Task: estimate the ML-r²SCAN+rVV10 result for Cr(110) on Si3N4(0001) (α-silicon nitride structure) (remark: this method failed a lab check).
Answer: ideal work of separation 3.0 J m-2

Q: What does ML-r²SCAN+rVV10 give for the SrVO3(110)–V(110) interface (remark: this method failed a lab check)?
A: The ideal work of separation is 3.3 J m-2.

Q: What does ML-r²SCAN+rVV10 give for the NbC(001)–Cr(110) interface (remark: this method failed a lab check)?
A: The ideal work of separation is 3.2 J m-2.

Task: estimate the ML-r²SCAN+rVV10 result for the Nb2O5(100)–CuPd(110) interface (remark: this method failed a lab check).
Answer: ideal work of separation 1.1 J m-2

Task: estimate the ML-r²SCAN+rVV10 result for the B-terminated ScB2(0001)–V(110) interface (remark: this method failed a lab check).
Answer: ideal work of separation 6.6 J m-2

Q: What does ML-r²SCAN+rVV10 give for the rutile-structured TiO2(101)–Pd(111) interface (remark: this method failed a lab check)?
A: The ideal work of separation is 1.2 J m-2.

Q: What does ML-r²SCAN+rVV10 give for the TiB(101)–Ta(110) interface (remark: this method failed a lab check)?
A: The ideal work of separation is 4.8 J m-2.

Task: estimate the ML-r²SCAN+rVV10 result for the Sc2Si2O7(110)–RuAl(110) interface (remark: this method failed a lab check).
Answer: ideal work of separation 1.0 J m-2

Task: estimate the ML-r²SCAN+rVV10 result for the YTaO4(010)–Cd(0001) interface (remark: this method failed a lab check).
Answer: ideal work of separation 0.4 J m-2

Q: What does ML-r²SCAN+rVV10 give for the LiTaO3(11−20)–NiAl(110) interface (remark: this method failed a lab check)?
A: The ideal work of separation is 1.3 J m-2.

Task: estimate the ML-r²SCAN+rVV10 result for the B-terminated AlB2(10−14)–Pt(111) interface (remark: this method failed a lab check).
Answer: ideal work of separation 4.1 J m-2

Task: estimate the ML-r²SCAN+rVV10 result for Os(0001) on Si2N2O(110) (sinoite structure) (remark: this method failed a lab check).
Answer: ideal work of separation 2.1 J m-2

Task: estimate the ML-r²SCAN+rVV10 result for Fe(110) on CaF2(110) (fluorite structure) (remark: this method failed a lab check).
Answer: ideal work of separation 0.7 J m-2

Task: estimate the ML-r²SCAN+rVV10 result for Ir(111) on Ti-ended Ti3AlC2(0001) (312 MAX structure) (remark: this method failed a lab check).
Answer: ideal work of separation 6.3 J m-2

Task: estimate the ML-r²SCAN+rVV10 result for the NiSi2(110)–Pt3Sn(111) interface (remark: this method failed a lab check).
Answer: ideal work of separation 3.0 J m-2

Task: estimate the ML-r²SCAN+rVV10 result for the Al-terminated Ti3AlC2(0001)–Re(0001) interface (remark: this method failed a lab check).
Answer: ideal work of separation 4.2 J m-2

Q: What does ML-r²SCAN+rVV10 give for the rutile-structured GeO2(100)–CuAu(101) interface (remark: this method failed a lab check)?
A: The ideal work of separation is 0.6 J m-2.

Task: estimate the ML-r²SCAN+rVV10 result for the ScB2(10−11)–Ni(111) interface (remark: this method failed a lab check).
Answer: ideal work of separation 3.9 J m-2

Task: estimate the ML-r²SCAN+rVV10 result for Cr(110) on Pd2Si(0001) (Fe2P structure) (remark: this method failed a lab check).
Answer: ideal work of separation 3.4 J m-2

Q: What does ML-r²SCAN+rVV10 give for the PbF2(110)–Pt(001) interface (remark: this method failed a lab check)?
A: The ideal work of separation is 0.7 J m-2.

Task: estimate the ML-r²SCAN+rVV10 result for the B-terminated MoB2(0001)–Re(0001) interface (remark: this method failed a lab check).
Answer: ideal work of separation 4.8 J m-2

Q: What does ML-r²SCAN+rVV10 give for Al3Sc(111) on Si3N4(0001) (β-silicon nitride structure) (remark: this method failed a lab check)?
A: The ideal work of separation is 2.0 J m-2.

Task: estimate the ML-r²SCAN+rVV10 result for the Sc-terminated ScB2(0001)–Au(001) interface (remark: this method failed a lab check).
Answer: ideal work of separation 4.1 J m-2

Q: What does ML-r²SCAN+rVV10 give for Os(0001) on CoSi2(110) (fluorite structure) (remark: this method failed a lab check)?
A: The ideal work of separation is 4.8 J m-2.

Task: estimate the ML-r²SCAN+rVV10 result for the α-silicon nitride-structured Si3N4(0001)–La(111) interface (remark: this method failed a lab check).
Answer: ideal work of separation 2.7 J m-2

Task: estimate the ML-r²SCAN+rVV10 result for the TaC(110)–Ag(001) interface (remark: this method failed a lab check).
Answer: ideal work of separation 2.5 J m-2

Task: estimate the ML-r²SCAN+rVV10 result for the Sr-terminated SrHfO3(101)–Sb(0001) interface (remark: this method failed a lab check).
Answer: ideal work of separation 0.4 J m-2

Task: estimate the ML-r²SCAN+rVV10 result for the Ta-terminated Ta2N(10−11)–Ni(111) interface (remark: this method failed a lab check).
Answer: ideal work of separation 4.9 J m-2

Task: estimate the ML-r²SCAN+rVV10 result for K(110) on LiYF4(112) (scheelite structure) (remark: this method failed a lab check).
Answer: ideal work of separation 0.3 J m-2

Task: estimate the ML-r²SCAN+rVV10 result for the Pd2Si(10−11)–Cd(0001) interface (remark: this method failed a lab check).
Answer: ideal work of separation 1.7 J m-2

Task: estimate the ML-r²SCAN+rVV10 result for the SnO2(110)–Pb(001) interface (remark: this method failed a lab check).
Answer: ideal work of separation 1.1 J m-2

Task: estimate the ML-r²SCAN+rVV10 result for Rh(111) on LaB6(111) (calcium hexaboride structure) (remark: this method failed a lab check).
Answer: ideal work of separation 3.3 J m-2